Values estimated by a neural network for known or invented materials.

ML-HSE06 predicts that Zr2Zn3O7 (space group Cmc2_1, orthorhombic) has an estimated bandgap energy of 4.8 eV. ML-HSEsol gives KCH3 (space group Pnma, orthorhombic) an estimated bandgap energy of 5.0 eV. ML-HSE06+D3 predicts that BiSbOSe2 (space group C2/m, monoclinic) has an estimated bandgap energy of 1.1 eV. ML-HSE06 gives MgCs2GeCl6 (space group Fm-3m, cubic) an estimated bandgap energy of 4.1 eV. ML-G0W0 with spin-orbit coupling predicts that Sr4Sb2Se (space group I-42d, tetragonal) has an estimated bandgap energy of 2.0 eV. ML-HSE06 predicts that Ge7As16Se7 (space group Ama2, orthorhombic) has an estimated bandgap energy of 1.1 eV. ML-HSE06 gives Cu3Ti5YO13 (space group Im-3, cubic) an estimated bandgap energy of 1.8 eV. ML-HSE06 gives ZnNi2Pd2Pt2Au (space group R-3m) an estimated bandgap energy of 0.0 eV. an ML model of an optimally tuned hybrid predicts that SiNH (space group Pmn21) has an estimated bandgap energy of 6.8 eV. ML-HSEsol predicts that Li7TaO6 (space group P1) has an estimated bandgap energy of 6.1 eV. ML-HSE06 predicts that Ga2BiYO6 (space group P-1, triclinic) has an estimated bandgap energy of 4.2 eV. ML-HSE06 gives K3RbTiGeF12 (space group Ima2) an estimated bandgap energy of 6.4 eV. ML-HSE06 predicts that ZnInAlTeS3 (space group P1) has an estimated bandgap energy of 2.7 eV. ML-DD-r²SCANH with spin-orbit coupling predicts that LuGaB2O6 (space group R-3, rhombohedral) has an estimated bandgap energy of 8.6 eV. ML-GW (G₀W₀@r²SCAN) gives Tl2LiSbS3 (space group P-1, triclinic) an estimated bandgap energy of 2.1 eV. ML-HSE06 predicts that Pb2MnO3Br2 (space group P4/mbm, tetragonal) has an estimated bandgap energy of 2.8 eV. ML-HSE06 predicts that LaGaZnO4 (space group Imma, orthorhombic) has an estimated bandgap energy of 3.4 eV. ML-HSE06 predicts that AlAsTe (space group Pnma, orthorhombic) has an estimated bandgap energy of 1.2 eV. ML-HSE06 predicts that Rh2HfSc (space group Fm-3m, cubic) has an estimated bandgap energy of 0.0 eV. ML-HSE06 predicts that ZrHfCa2O6 (space group P4_2/n, tetragonal) has an estimated bandgap energy of 5.7 eV. ML-DD-r²SCANH with spin-orbit coupling predicts that Tl2LaCl5 (space group Pnma) has an estimated bandgap energy of 5.3 eV. ML-HSE06 predicts that Ti3PtO7 (space group P2_1/m, monoclinic) has an estimated bandgap energy of 2.2 eV. ML-HSE06 predicts that AgRb4F5 (space group I4, tetragonal) has an estimated bandgap energy of 4.6 eV. ML-HSE06 predicts that Li2Sc4O (space group I4/mmm, tetragonal) has an estimated bandgap energy of 0.0 eV. ML-DD-RSH-CAM with spin-orbit coupling gives GaCdON (space group Pca2_1, orthorhombic) an estimated bandgap energy of 2.1 eV. ML-HSE06 gives MoTl2OF5 (space group P2_1, monoclinic) an estimated bandgap energy of 3.0 eV. ML-HSE06 predicts that WCo6Pt (space group Amm2) has an estimated bandgap energy of 0.0 eV. ML-HSE06 predicts that ZnMn5Se4S2 (space group C2/m, monoclinic) has an estimated bandgap energy of 2.1 eV. ML-HSE06 gives SrBa5S6 (space group C2/m, monoclinic) an estimated bandgap energy of 3.1 eV. ML-HSE06 predicts that Ta(OH)I2 (space group I41/amd) has an estimated bandgap energy of 1.8 eV. ML-HSE06 gives LaEuAl2Te2O12 (space group P-421m) an estimated bandgap energy of 3.0 eV. ML-HSE06 gives C8H13NO6 (space group P2_1, monoclinic) an estimated bandgap energy of 5.6 eV.